Machine-learning estimates, not calculations

Crystal	Method	Remark	W_sep [J/m²]
cesium hexachlorostannate (100) with an indium(001) overlayer	ML-predicted r²SCAN+rVV10	this method failed a lab check: work of separation	0.17
YbPd(110) with a Nb₅Se₄(110) overlayer	ML-predicted r²SCAN+rVV10	-	1.44
P42/mnm MoO2(001) on P63/mmc Ti3Al(0001)	ML-predicted r²SCAN+rVV10	-	3.94
zirconium diselenide (0001) with a sodium(110) overlayer	ML-predicted r²SCAN+rVV10	this method failed a lab check: work of separation	1.22
sodium(110) with an YbPd(111) overlayer	ML-predicted r²SCAN+rVV10	-	1.1
P63/mmc Er(10-10) on I4/mcm Zr2Si(211)	ML-predicted r²SCAN+rVV10	-	2.74
thallium(I) oxide (0001) with a germanium selenide (100) overlayer	ML-predicted r²SCAN+rVV10	-	0.4
lanthanum monotelluride (100) with a Nb₅Se₄(100) overlayer	ML-predicted r²SCAN+rVV10	-	0.52
silver sulfate (001) with a ruthenium diantimonide (010) overlayer	ML-predicted r²SCAN+rVV10	-	1.1
titanium nitride (001)/sodium chloride (110) (rock salt type)	ML-predicted r²SCAN+rVV10	this method failed a lab check: a work of adhesion's change between two substrates	0.43
Pm-3n Cr3Si(111) on Pm-3n Nb3Sn(111)	ML-predicted r²SCAN+rVV10	-	4.57
platinum silicide (101) with a silver(110) overlayer	ML-predicted r²SCAN+rVV10	-	2.42